| formula | space group | theory | Poisson's ratio |
|---|---|---|---|
| Sn20Ta2Sc | Fd-3m, #227 | ML-r2SCAN | 0.294 |
| PtPdFeTi | Pmmm, #47 | ML-r2SCAN | 0.281 |
| UAs2Te | Cmcm, #63 | ML-r2SCAN | 0.260 |
| GaLu3SrSiO9 | P2_1/c, #14 | ML-r2SCAN | 0.298 |
| Fe8Al7Mn7SO45 | P2/c, #13 | ML-r2SCAN+U | 0.285 |
| IrCuSrO5 | P-1, #2 | ML-r2SCAN | 0.280 |
| PtRh4Mo | P2/m, #10 | ML-r2SCAN | 0.282 |
| TiSbO4 | I4_1md, #109 | ML-r2SCAN | 0.298 |
| Sn36H34CoSb2O6 | P-1, #2 | ML-r2SCAN+rVV10 | 0.278 |
| Zr3InF15 | R-3c, #167 | ML-r2SCAN | 0.280 |
| Hf5Re24 | I-43m | ML-r2SCAN | 0.358 |
| Ca3Pd3Ge2Si | P-62m, #189 | ML-r2SCAN | 0.297 |
| NiSr2GeO6 | Fm-3m, #225 | ML-r2SCAN+U | 0.238 |
| Y18Sc6As8IrPt3 | I4/mmm, #139 | ML-r2SCAN | 0.276 |
| Zn13La | Fm-3c, #226 | ML-r2SCAN | 0.254 |
| Mn4TiPd3 | Pm, #6 | ML-r2SCAN | 0.326 |
| SnY2S | R-3m, #166 | ML-r2SCAN+rVV10 | 0.280 |
| O3Rh3Bi | Cm, #8 | ML-r2SCAN | 0.350 |
| CaSi2Sb | P-1 | ML-r2SCAN | 0.273 |
| Nb8ScHfC8 | P2_1/m, #11 | ML-r2SCAN | 0.237 |
| RhCoZr6 | I4/mmm, #139 | ML-r2SCAN | 0.308 |
| Ir3La2Sb4 | Pnma, #62 | ML-r2SCAN | 0.329 |
| Al3Zr12La | P4/mmm, #123 | ML-r2SCAN | 0.274 |
| Cu2V13 | P-1, #2 | ML-r2SCAN | 0.361 |